Surrogate-model predictions for possibly hypothetical materials

We ran ML-r2SCAN meta-GGA on glassy hafnium aluminum magnesium oxide (Hf$_{0.4}$Al$_{0.33}$Mg$_{0.27}$O$_{1.565}$) (remark: a learned potential made the glass) and found that its static relative permittivity is 13.7.